Properties predicted by machine learning (not simulated directly)

ML-r²SCAN+rVV10 run on orthorhombic Sr3P4 (110) deposited on tetragonal lanthanum copper oxysulfide (001) (remark: this method failed a lab check) finished: work of separation = 1.30 J/m²
ML-r²SCAN+rVV10 run on monoclinic hafnium tritelluride (001) deposited on rhombohedral sodium lutetium sulfide (10-14), lattice match 2 (remark: this method failed a lab check) finished: work of separation = 0.34 J/m²
ML-r²SCAN+rVV10 run on P-3m1 Ta2C(10-10) on F-43m NiMnSb(111) (remark: this method failed a lab check) finished: work of separation = 4.24 J/m²
ML-r²SCAN+rVV10 run on rhombohedral thallium bismuth sulfide (0001) deposited on tetragonal tin dioxide (110) (remark: this method failed a lab check) finished: work of separation = 0.47 J/m²
ML-r²SCAN+rVV10 run on monoclinic niobium diantimonide (10-1) deposited on cubic boron arsenide (110) (remark: this method failed a lab check) finished: work of separation = 0.87 J/m²
ML-r²SCAN+rVV10 run on hexagonal niobium nitride (10-11) deposited on cubic silicon (111), lattice match 2 (remark: this method failed a lab check) finished: work of separation = 3.34 J/m²
ML-r²SCAN+rVV10 run on tetragonal molybdenum disilicide (110) deposited on B1 magnesium oxide (100) (remark: this method failed a lab check) finished: work of separation = 0.78 J/m²
ML-r²SCAN+rVV10 run on hexagonal molybdenum phosphide (10-11) deposited on orthorhombic yttrium monosilicide (001) (remark: this method failed a lab check) finished: work of separation = 2.76 J/m²